amorphous copper-zirconium-tungsten-boron (51 at.% Cu, 35 at.% Zr, 5 at.% W and 9 at.% B); ML-r²SCAN (remark: a learned potential made the glass); gravimetric density 8.04 g cm⁻³
non-crystalline Al18.5Sn15.5Ga3O63.1; ML-r²SCAN+rVV10 (remark: a learned potential made the glass); gravimetric density 5.09 g cm⁻³
non-crystalline B14.7Ti11.1Si10O64.2; ML-r²SCAN+rVV10 (remark: a learned potential made the glass); gravimetric density 2.53 g cm⁻³
non-crystalline Al19.8La17.4Si2.4O60.5; ML-r²SCAN+rVV10 (remark: a learned potential made the glass); gravimetric density 4.73 g cm⁻³
amorphous In67Se25S8; ML-r²SCAN+rVV10 (remark: a learned potential made the glass); gravimetric density 5.99 g cm⁻³
non-crystalline Al15.1Si10.8Hf7.2Ti2.9O64.2; ML-r²SCAN+rVV10 (remark: a learned potential made the glass); gravimetric density 4.30 g cm⁻³
non-crystalline tungsten-tellurium-selenium (33 at.% W, 46 at.% Te and 21 at.% Se); ML-r²SCAN+rVV10 (remark: a learned potential made the glass); gravimetric density 7.59 g cm⁻³
non-crystalline W16.1La13K1.9O68.9; ML-r²SCAN+rVV10 (remark: a learned potential made the glass); gravimetric density 6.18 g cm⁻³